Estimates from a network trained on simulations for real and hypothetical materials (not simulated directly).

Zr4W3Mo4 in C2/m; ML-r²SCAN; volume-normalized absorption cross section of a small nanosphere in water (400–700 nm) 10.3 μm²/μm³
Ba₆IrCu in R3̄; ML-r²SCAN; lowest-energy plasmon 5.9 eV
L12 VRh₃(110)/tetragonal TiAl₃(112); ML-r2SCAN+rVV10; contact potential difference 0.11 eV
Ca₂ScGaSe₅ in Cmc2₁; ML-HSE; estimated E_g^dir 2.21 eV